Within ML-r2SCAN+rVV10 with HSE06 band edges, the monolayer SnS₂/Pt(111) interface (remark: this method failed a lab check) is found to have an electron barrier of 0.33 eV.
the monolayer SnS₂/Sn(100) interface was studied in ML-r2SCAN+rVV10 with HSE06 band edges (remark: this method failed a lab check), where its electron barrier equals 0.20 eV.
Within ML-r2SCAN+rVV10 with HSE06 band edges, the monolayer PtTe₂/Mo(111) interface (remark: this method failed a lab check) is found to have an electron barrier of 1.14 eV.
the monolayer MoSSe (S side down)/Mg(10-10) interface was studied in ML-r2SCAN+rVV10 with HSE06 band edges (remark: this method failed a lab check), where its electron barrier equals 0.27 eV.
Within ML-r2SCAN+rVV10 with HSE06 band edges, the monolayer SnS₂/RhTe₂ interface (remark: this method failed a lab check) is found to have an electron barrier of 0.29 eV.
the monolayer PdSe₂/Al(111) interface was studied in ML-r2SCAN+rVV10 with HSE06 band edges (remark: this method failed a lab check), where its electron barrier equals 0.93 eV.
Within ML-r2SCAN+rVV10 with HSE06 band edges, monolayer SnSe2 on RuAl(110) (remark: this method failed a lab check) is found to have an electron barrier of 0.35 eV.
Within ML-r2SCAN+rVV10 with HSE06 band edges, monolayer InSe on TiC(100) (remark: this method failed a lab check) is found to have an electron barrier of 0.49 eV.
Within ML-r2SCAN+rVV10 with HSE06 band edges, the monolayer PtS₂/Ga(010) interface (remark: this method failed a lab check) is found to have an electron barrier of 0.99 eV.
the monolayer GaS/Ta(111) interface was studied in ML-r2SCAN+rVV10 with HSE06 band edges (remark: this method failed a lab check), where its electron barrier equals 1.70 eV.
Within ML-r2SCAN+rVV10 with HSE06 band edges, the monolayer PtTe₂/VS₂ interface (remark: this method failed a lab check) is found to have an electron barrier of 0.91 eV.
monolayer MoSSe (Se side down) on Sn(100) was studied in ML-r2SCAN+rVV10 with HSE06 band edges (remark: this method failed a lab check), where its electron barrier equals 0.84 eV.